Rough figures, taken from calculations and perturbed at random.

The approximate r2SCAN number for the segregation energy at the most favorable site of Hg dissolved in Ag at 650 K is about 0.1 eV.
This section concerns P in Co at 400 K, whose segregation energy at the most favorable site in approximate r2SCAN is about -1.17 eV.
For the segregation energy at the most favorable site of Re dissolved in Au at 400 K, approximate r2SCAN yields -0.08 eV.
For the segregation energy at the most favorable site for Os in Ta at 700 K, the approximate r2SCAN value is 0.02 eV.
If you need the segregation energy at the most favorable site for O in Pd at 750 K, approximate r2SCAN gives about -0.70 eV.
